| Crystal | Symmetry | Method | Result |
|---|---|---|---|
| TlIn(TaO4)2 | C2/m, monoclinic | ML-r2SCAN + spin-orbit coupling | conduction band spin-splitting energy 0.0 meV |
| Tl3Y3VS8 | R-3m, rhombohedral | ML-r2SCAN+rVV10 | hole DOS mass m_dh 2.27 m_e |
| Be3LaCr2Ti2O12 | P1 | ML-DFT-r2SCAN | density ρ 4.90 g cm⁻³ |
| Zr2Ge | R3m, rhombohedral | ML-DFT-r2SCAN | inverse volume compressibility 121 GPa |
| Ca5PdZn4 | P4/mmm, tetragonal | ML-DFT-r2SCAN | imaginary part of the interband dielectric function at 5 eV 4.04 |
| orthorhombic Sn2S3(001) on top of hexagonal ZnO(10-10) | - | ML-r2SCAN+rVV10 | dipole potential step across the interface 0.04 eV |
| Y8SnTe3S3 | C2/m, monoclinic | ML-r2SCAN+rVV10 | imaginary part of the interband dielectric function at 0.75 eV 28.2 |
| LaBS3O12 | C2/c, monoclinic | ML-DFT-r2SCAN | energy distance from the lowest conduction band to the next 0.00 eV |